Estimates, from a fitted model

# ML-estimated Debye temperature [K]; ML-estimated modulus of elasticity [gigapascals]; ML-estimated heat of formation [eV/atom]; ML-estimated thermal conductivity κ [W/(m K)]; ML-estimated modulus of rigidity [gigapascals]
LaCd2Pt4 = 230 135 -0.65 22 49.1
Ba0.42Ni4Sb11.63Sn0.37 = 260 109 -0.22 12 43.1
CeP3Rh = 380 168 -1.1 3.9 65
SiP4H12O3 = 310 19.4 -0.59 1.7 7.8
EuPd2Si1.5Ge0.5 = 260 114 -0.8 18 43.8
InSnS3 = 220 44.9 -0.60 1.1 18.1
TmRuPO = 360 188 -2.2 11 75
In2Ni3 (P63/mmc, #194) = 310 146 -0.22 24 54
KTcCl5 = 170 18.0 -1.4 1.0 6.9
Ge12Se = 310 92 -0.03 12 37.8
DyCu2.98Ga9.02 = 340 133 -0.27 31 51
Ce2Pd3In5 = 200 88 -0.72 16 31.5
YbPRh = 250 150 -1.3 7.3 56
SrInPd = 210 63 -0.67 28 23.1
LiLuNiP4O13 = 490 106 -2.6 2.8 44.3
LaPd2K2 = 150 25.3 -0.34 26 9.6